Predictions of a model fitted to DFT for real and hypothetical materials (not simulated directly).

Be2GeS4 (space group Pnma, No. 62), S_Ge defect
functional: ML-DFT-HSE06
remark: further charges may be stable
charge-state transition level (−1/0) referenced to the VBM: 2.13 eV

Ba2Ge5N8 (space group Pmn21), K on Ba's site
functional: ML-r²SCAN with HSE06 band edges
remark: further charges may be stable
charge-state transition level (−1/0) referenced to the VBM: 0.73 eV

cadmium tin diphosphide (CdSnP2) (space group I-42d, No. 122), Al_Sn defect
functional: ML-r²SCAN+rVV10 with HSE06 band edges
remark: further charges may be stable
charge-state transition level (−1/0) referenced to the VBM: 0.01 eV

c-boron nitride, C_N defect
functional: ML-PBE0
remark: further charges may be stable
charge-state transition level (−1/0) referenced to the VBM: 1.20 eV

HfO2 (space group P21/c), Si on Hf's site
functional: ML-DFT-HSE06
remark: further charges may be stable
charge-state transition level (−1/0) referenced to the VBM: 4.61 eV

Ti2K2S5 (space group C2/c, No. 15), Ti_S defect
functional: ML-DD-RSH-CAM
remark: further charges may be stable
charge-state transition level (−1/0) referenced to the VBM: 2.30 eV

BiSb3O9 (space group P21/m), Sn on Sb's site
functional: ML-DFT-HSE06
remark: further charges may be stable
charge-state transition level (−1/0) referenced to the VBM: 0.58 eV

tristrontium tungstate (Sr3WO6) (space group R-3, No. 148), Cu_i defect
functional: ML-r²SCAN with HSE06 band edges
remark: further charges may be stable
charge-state transition level (−1/0) referenced to the VBM: 4.16 eV

PbHgP14 (space group Pnma, No. 62), Ge_P defect
functional: ML-DFT-HSE06
remark: further charges may be stable
charge-state transition level (−1/0) referenced to the VBM: 0.64 eV

tin(II) oxide (SnO) (space group P4/nmm, No. 129), Sn_i defect
functional: ML-DFT-HSE06
remark: further charges may be stable
charge-state transition level (−1/0) referenced to the VBM: 0.48 eV

KMg4(PO4)3 (space group P-1), interstitial O
functional: ML-r²SCAN with HSE06 band edges
remark: further charges may be stable
charge-state transition level (−1/0) referenced to the VBM: 3.15 eV

In2AgPSe2 (space group I-4m2, No. 119), Cr_In defect
functional: ML-DFT-HSE06
remark: further charges may be stable
charge-state transition level (−1/0) referenced to the VBM: 0.65 eV